Estimates from a network trained on simulations (not calculations):

We ran ML-r2SCAN+U shifted to the HSE06 gap on Se$_{3}$F$_{8}$ [P2/c] and found that its birefringence at 589 nm is 0.196.
We ran ML-r2SCAN+U shifted to the HSE06 gap on TlAg$_{2}$CoF$_{8}$ (thallium silver cobalt fluoride) [P2/m] and found that its birefringence at 589 nm is 0.62.
We ran ML-r2SCAN+rVV10 shifted to the HSE06 gap on BaPtSe$_{3}$ (barium platinum selenide) [Cc] and found that its birefringence at 589 nm is 0.96.
We ran ML-r2SCAN+U shifted to the HSE06 gap on BaLiMn$_{2}$O$_{5}$ (barium lithium manganese oxide) [Pca2$_{1}$] and found that its birefringence at 589 nm is 0.177.
We ran ML-r2SCAN+rVV10 shifted to the HSE06 gap on K$_{2}$LiPaSe$_{4}$ (potassium lithium protactinium selenide) [P2/m] and found that its birefringence at 589 nm is 0.41.
We ran ML-r2SCAN+rVV10 shifted to the HSE06 gap on C$_{11}$H$_{14}$BrRbCl$_{4}$O$_{2}$Pt [C2/m] and found that its birefringence at 589 nm is 0.202.
When C$_{6}$H$_{7}$F$_{2}$O [P$\bar{1}$] is calculated with ML-r2SCAN+rVV10 shifted to the HSE06 gap, the birefringence at 589 nm is 0.222.
We ran ML-r2SCAN+U shifted to the HSE06 gap on Zn2HgTeO6 [I4/m] and found that its birefringence at 589 nm is 0.057.
We ran ML-r2SCAN shifted to the HSE06 gap on NaPdHgF6 [P3m1] and found that its birefringence at 589 nm is 0.162.
We ran ML-r2SCAN shifted to the HSE06 gap + spin-orbit coupling on CsBe$_{2}$SbCl$_{8}$ [R$\bar{3}$] and found that its birefringence at 589 nm is 0.0159.
We ran ML-r2SCAN+rVV10 shifted to the HSE06 gap on PdAu$_{2}$SeS$_{3}$ [P2$_{1}$/c] and found that its birefringence at 589 nm is 1.27.
When PaAlP$_{2}$RhClO$_{10}$ [R3] is calculated with ML-r2SCAN shifted to the HSE06 gap, the birefringence at 589 nm is 0.054.
When CuSi$_{2}$P$_{3}$ [Cc] is calculated with ML-r2SCAN shifted to the HSE06 gap, the birefringence at 589 nm is 0.232.
When C3H5N3S8 [Cmc21] is calculated with ML-r2SCAN+rVV10 shifted to the HSE06 gap, the birefringence at 589 nm is 0.37.
We ran ML-r2SCAN shifted to the HSE06 gap on Pb4Mg2Si3O11(SO4) [P21] and found that its birefringence at 589 nm is 0.0201.
When Mn2CrFePd2O12 [P-1] is calculated with ML-r2SCAN+U shifted to the HSE06 gap, the birefringence at 589 nm is 0.63.
We ran ML-r2SCAN+rVV10 shifted to the HSE06 gap on Cs2SrF2Br2 [C2/m] and found that its birefringence at 589 nm is 0.032.
We ran an ML model of an independent-particle absorption spectrum (r2SCAN+rVV10, shifted to HSE06's gap) on InAlTe$_{2}$IF [P3m1] and found that its birefringence at 589 nm is 0.44.
We ran ML-r2SCAN+rVV10 shifted to the HSE06 gap on Rb$_{2}$NaRhCl$_{6}$ (rubidium sodium rhodium chloride) [P$\bar{3}$m1] and found that its birefringence at 589 nm is 0.0127.
When NaInHgF$_{6}$ (sodium indium mercury fluoride) [P4$_{2}$nm] is calculated with ML-r2SCAN shifted to the HSE06 gap, the birefringence at 589 nm is 0.028.
We ran ML-r2SCAN+U shifted to the HSE06 gap on In$_{3}$PO$_{6}$ [I$\bar{4}$2d] and found that its birefringence at 589 nm is 0.067.
When RbTaBr$_{3}$Cl$_{3}$ [R3m] is calculated with ML-r2SCAN+rVV10 shifted to the HSE06 gap, the birefringence at 589 nm is 0.0199.
We ran ML-r2SCAN shifted to the HSE06 gap on Na$_{2}$Ti$_{4}$O$_{9}$ (sodium titanium oxide) [P$\bar{1}$] and found that its birefringence at 589 nm is 0.120.
When C$_{10}$H$_{12}$N$_{2}$O$_{4}$Mo [P$\bar{1}$] is calculated with ML-r2SCAN+rVV10 shifted to the HSE06 gap, the birefringence at 589 nm is 0.32.